# ML estimates for known or invented materials

ML-r2SCAN gives the (10-10) facet of ThK2Si3O9 (P63/m) (from the bulk band edges) an EA of 1.13 eV.